A fitted model's guesses for real and hypothetical materials:

Q: What does ML-r2SCAN give for CaCuAs (P6$_3$/mmc) (at T = 300 K)?
A: The phonon thermal conductivity of the isotopically pure crystal is 5.4 W/m·K.

Q: What does ML-r2SCAN give for a neutral vacancy on the N sublattice (V$_\text{N}$) in Ca$_3$B$_2$N$_4$ (R$\bar{3}$m) (N-rich chemical potentials)?
A: The energy of formation is 4.29 eV.

Task: estimate the ML-HSE06 result for an Al-on-Mg substitution (Al$_\text{Mg}$) in MgInAsSe (R3m) (remark: further charges may be stable).
Answer: charge-state transition level (+/0) referenced to the VBM 1.31 eV

Task: estimate the ML-r2SCAN+rVV10 result for I$\bar{4}$2d CuAlS$_2$(103) grown on Fd$\bar{3}$m La$_2$Zr$_2$O$_7$(110) (remark: this method failed a lab check).
Answer: interfacial work of separation 1.07 J m⁻²